Estimated by a model fitted to DFT

C (Fd-3m), Ca on C's site next to Zn on C's site by ML-estimated DFT-HSE06 -> association energy (positive = bound) for Fermi level at the conduction band minimum -0.96 eV
cubic Sc2O3 (Ia-3), Be on Sc's site next to interstitial Li by surrogate DFT-HSE06 -> association energy (positive = bound) for Be_Sc′ + Li_i^• -> (Be_Sc–Li_i)^× 1.1 eV
4H-carborundum, Bi_C–C_Si center by ML-DFT-HSE06 -> association energy (positive = bound) for Bi_C^× + C_Si^× -> (Bi_C–C_Si)^× 2.13 eV
bixbyite diindium trioxide (Ia-3), C_In–Se_O center by ML-predicted DFT-HSE06 -> association energy (positive = bound) for C_In^• + Se_O^•• -> (C_In–Se_O)^••• 1.45 eV
aluminium nitride, Ge_Al–Co_i center by estimated DFT-HSE06 -> association energy (positive = bound) for Ge_Al^• + Co_i^•• -> (Ge_Al–Co_i)^••• -1.32 eV
hafnium(IV) oxide (Pca2_1), B_Hf–Nb_Hf center by surrogate DFT-HSE06 -> association energy (positive = bound) for neutral pair from neutral constituents 3.27 eV
fluorite ceric oxide, Sc_Ce–Ti_Ce center by ML-estimated DFT-HSE06 -> association energy (positive = bound) for neutral pair from neutral constituents 0.51 eV
theta-aluminum(III) oxide, Ti_Al–W_Al center by ML-estimated DFT-HSE06 -> association energy (positive = bound) for Ti_Al^× + W_Al^• -> (Ti_Al–W_Al)^• 0.2 eV